Estimates, from a fitted model

# ML-estimated elastic constant C11 [GPa]
Mg1.6Nb1.4O4 is 309
MgB2Te3F26 is 25.4
Sr3Tl2I3F5 is 57
PbCl is 39.6
CsRuIBr3 is 19.0
RbZnPO4 is 74
NbCr6Ga2Ir2 is 309
YbFe2Ni3 is 178
Y2Cr0.9Ga0.1SbO7 is 310
RbCuBr3 (P6_522, hexagonal) is 22.8
PbMg0.21Nb0.79O3 is 152
ZrPtPd is 228
CeCoV is 122
CsRbI2 is 25.5
Pd0.7Pt2.3 is 327
Cs2AgBiF6 is 73